amorphous Sb21Ge52Te27
functional: ML-r2SCAN+rVV10
remark: a learned potential made the glass
Young's modulus: 40.3 GPa

amorphous Si₀.₇₆Ca₀.₂₄O₀.₈₁N₀.₆₃
functional: ML-r2SCAN+rVV10
remark: a learned potential made the glass
Young's modulus: 120 GPa

amorphous Ge₄Te₄₂Se₅₄ (at.%)
functional: ML-r2SCAN+rVV10
remark: a learned potential made the glass
Young's modulus: 16.1 GPa

amorphous Ta42Fe25Zr23B10 oxide
functional: ML-r2SCAN+rVV10
remark: a learned potential made the glass
Young's modulus: 95 GPa